All values below are estimates from a machine-learned model of what the named method would give, not calculations or measurements. Some random noise has been added.

In the case of a complex of one vacancy and one Sn and one Sb on adjoining lattice sites in Si (Fd-3m), the total binding energy (energy released on assembling the neutral cluster from isolated neutral defects) from ML-estimated HSE06 is 2.6 eV.
In the case of a cluster of one As and two N substituted next to a vacancy in Ge (remark: all defects neutral), the total vacancy-dopant binding energy from ML-estimated HSE06 is about 4.86 eV.
The interstitial-to-cluster binding energy that ML-estimated HSE06 assigns to an interstitial Ta atom held at the Mg2V complex in Ge (Fd-3m) (remark: all defects neutral) is about 1.9 eV.
The table lists the ML-estimated HSE06 defect-defect binding energy for Bi substituting for Ge in the first coordination shell of a single Cr interstitial in germanium (remark: all defects neutral) as 0.6 eV.
Next is Sb at a site normally held by Ge and an extra H atom between lattice sites on neighbouring sites in Ge, where ML-estimated HSE06 puts the neutral binding energy (referenced to the two isolated neutral defects, positive if pairing is favoured) at 0.41 eV.
Evaluating the defect-pair binding energy for the Pt_Ge substitutional defect as a nearest neighbour of a single Sr atom replacing Ge in SiGe, ordered as zinc blende (the real alloy is random) (remark: all defects neutral) with ML-estimated HSE06 gives 1.1 eV.
For the Bi3CV cluster in germanium, we find the ML-estimated HSE06 total binding energy (fully separated minus clustered, neutral charge states throughout) to be 5.31 eV.
For Ga at a site normally held by Si paired with Sr occupying one Si site at nearest-neighbour distance in silicon, the neutral binding energy (referenced to the two isolated neutral defects, positive if pairing is favoured) at the ML-estimated HSE06 level of theory is 1.2 eV.
